Machine-learning estimates, not calculations

crystal  space group  case  theory  result
m-ZrO2  -  P_Zr-Ta_Zr complex  surrogate HSE06  pair binding energy for a Fermi level at the conduction band's bottom 0.34 eV
rock-salt MgO  -  Sc on Mg's site next to Se on O's site  estimated HSE06  reaction energy gain for Sc_Mg(0) + Se_O(0) + e⁻ → Sc_Mg–Se_O(-1) 0.5 eV
wurtzite GaN  P63mc  nearest-neighbour configuration of the Ag-on-Ga substitution and one Mn atom in an interstitial position  ML-HSE06  fixed-charge binding energy for Ag_Ga(-1) + Mn_i(+2) → Ag_Ga–Mn_i(+1) 2.86 eV
Hf0.5Zr0.5O2 in hafnia's polar orthorhombic form, with Hf and Zr in alternate (001) planes  -  complex of one La atom in place of a host Zr atom and the P_Hf substitutional defect at nearest-neighbour separation  ML-predicted HSE06  binding energy (positive if they attract) (La_Zr(+1) + P_Hf(+1) → La_Zr–P_Hf(+2)) 0.77 eV
zinc-blende GaAs  F-43m, no. 216  vanadium interstitial paired with a substitutional Al impurity at the Ga site  ML-predicted hybrid DFT (HSE06)  pair binding energy for p-type limit, EF = Ev (energy cost of separating the pair) 0.06 eV
polar orthorhombic HfO2  -  Ti occupying one Hf site adjacent to Re occupying one Hf site  estimated HSE06  binding energy for Re_Hf(-3) + Ti_Hf(-2) → Re_Hf–Ti_Hf(-5) -0.56 eV
wurtzite AlN  P63mc  As_N substitution paired with Zr at an Al site  ML-predicted HSE06  association energy for As_N(+2) + Zr_Al(+1) → As_N–Zr_Al(+3) -0.68 eV
4H-SiC  -  vanadium substituting for C adjacent to In substituting for Si  ML-DFT-HSE06  binding energy Eb (> 0 is attractive) for In_Si[−] + vanadium_C[0] → (In_Si–vanadium_C)[−] 0.36 eV